Estimated by a model fitted to DFT

estimated r2SCAN gives Bi_Si + V_Si complex in the +2 charge state in SiC (3C) a diffusion barrier of 7.01 eV.
ML-HSE06 gives interstitially diffusing Zr in the 0 charge state in BAs (F-43m) (zinc-blende) a migration barrier of 2.04 eV.